Estimated by a model fitted to DFT

According to ML-r2SCAN+rVV10, WS2(0001) (P6_3/mmc) on top of BaO(100) (Fm-3m) has a W_sep of 0.43 J/m^2.
According to ML-r2SCAN+rVV10, Al(111) (Fm-3m) on top of ZrSe3(001) (P2_1/m) (remark: this method failed a lab check: work of separation) has a W_sep of 0.72 J/m^2.
According to ML-r2SCAN+rVV10, NaHoS2(10-11) (R-3m) on top of Mg2Ge(111) (Fm-3m) has a W_sep of 0.71 J/m^2.
At the ML-r2SCAN+rVV10 level, P63/mmc Cr2AlC(0001) on Fm-3m ScAs(100) shows a W_sep of 3.04 J/m^2.
At the ML-r2SCAN+rVV10 level, Pm-3m YB6(111) on P63/mmc Cr2AlC(0001) shows a W_sep of 4.72 J/m^2.
At the ML-r2SCAN+rVV10 level, CaZn2P2(0001) (P-3m1) on top of CaGeN2(110) (I-42d) shows a W_sep of 1.18 J/m^2.
According to ML-r2SCAN+rVV10, TaB(001) (Cmcm) on top of V3Ge(100) (Pm-3n) has a W_sep of 4.51 J/m^2.
At the ML-r2SCAN+rVV10 level, Ni2In3(10-10) (P-3m1) on top of YSi(001) (Cmcm) shows a W_sep of 2.3 J/m^2.
At the ML-r2SCAN+rVV10 level, Im-3m Na(100) on Pm-3m MgAg(110) shows a W_sep of 0.9 J/m^2.
At the ML-r2SCAN+rVV10 level, Pm-3n Mo3Si(110) on Pm-3m MgAu(110) shows a W_sep of 2.85 J/m^2.
According to ML-r2SCAN+rVV10, YB6(110) (Pm-3m) on top of Ti3AlC(100) (Pm-3m) has a W_sep of 4.29 J/m^2.
At the ML-r2SCAN+rVV10 level, Pt(100) (Fm-3m) on top of CuInS2(110) (I-42d) (remark: this method failed a lab check: work of separation) shows a W_sep of 2.14 J/m^2.
According to ML-r2SCAN+rVV10, Pt3Ge(112) (I4/mcm) on top of CaF2(110) (Fm-3m) (remark: this method failed a lab check: work of separation) has a W_sep of 0.8 J/m^2.
According to ML-r2SCAN+rVV10, Ir2P(110) (Fm-3m) on top of ScAuSn(110) (F-43m) (remark: this method failed a lab check: work of separation) has a W_sep of 3.22 J/m^2.
At the ML-r2SCAN+rVV10 level, Co2MnGe(110) (Fm-3m) on top of CoCr2O4(110) (Fd-3m) (remark: this method failed a lab check: work of separation) shows a W_sep of 2.09 J/m^2.
At the ML-r2SCAN+rVV10 level, CuBS2(101) (I-42d) on top of Gd3BiO3(001) (C2/m) shows a W_sep of 1.11 J/m^2.